According to ML-r2SCAN+rVV10, the (11-1) surface plane of Ir2F2TeSe (P21, no. 4) has a surface energy of 0.74 J/m2.
At the ML-DFT-r2SCAN level, MgInSiN3 (P1) shows a shear modulus of 88 GPa.
According to ML-DFT-r2SCAN, Sc at infinite dilution in A15 chromium metal has a heat of solution from its element of 1.87 eV.
At the ML-r2SCAN with HSE06 band edges level, YRh2 in contact with AlGaN2(000-1) (remark: this method failed a lab check) shows an electron barrier of 1.13 eV.
According to ML-r2SCAN+rVV10, glassy Te-Ge-Se (28 at.% Ge and 17 at.% Se, balance Te) (remark: a learned potential made the glass) has a density of 5.13 g/cm³.
At the ML-DFT-r2SCAN level, glassy hafnium silicon niobium oxide (Hf0.72Si0.25Nb0.03O2.015) (remark: a learned potential made the glass) shows a static dielectric constant of 14.0.
At the ML-DFT-r2SCAN level, Y3Sc3TaNbC7 (I4/mmm) shows a shear modulus of 116 GPa.
According to ML-DFT-r2SCAN, MgSi2O5 (P-1) has a mean lattice thermal conductivity with one isotope of each element at 300 K by the Boltzmann equation in r2SCAN of 7.9 W/(m K).
According to ML-DD-RSH-CAM, a Li-for-Ca substitution (Li_Ca) in CaGaTiN3 (Cc, no. 9) (remark: further charges may be stable) has a transition level above valence band (0/-1) of 0.73 eV.
At the ML-DFT-r2SCAN level, Pd4Cu3Ga (I4/mmm, no. 139) shows a plasma frequency of 5.29 eV.
At the ML-DFT-r2SCAN level, the (01-15) surface plane of Y4RuPd2 (R-3m, no. 166) shows a surface energy of 1.15 J/m2.
At the ML-DFT-r2SCAN level, a neutral Ti vacancy (V_Ti) in Pa7HfCr4Ti4 (P-43m, no. 215) (titanium chemical potential at its upper limit) shows a formation energy of 1.42 eV.
At the ML-r2SCAN+rVV10 level, glassy tantalum aluminum hafnium oxide (Ta0.47Al0.27Hf0.26O2.1) (remark: a learned potential made the glass) shows a Young's modulus of 115 GPa.
According to ML-HSE06 + SOC, the AlP–GaAs0.5625P0.375Sb0.0625 heterointerface, (001) orientation, at the in-plane lattice constant of GaAs (remark: this method failed a lab check) has a hole barrier from the first layer into the second of -0.90 eV.
According to ML-DFT-r2SCAN, the (10-1) surface plane of Cs3K2Sc5S5O25 (P-1, no. 2) has a surface energy of 0.44 J/m2.
According to ML-DFT-r2SCAN, the (101) surface plane of La2Ge (I4/mcm, no. 140) has a work function of 2.59 eV.